1. rhombohedral YZrC₂(0001) [R3̄m]: ML-RPBE adsorption energy of H by RPBE -1.0 eV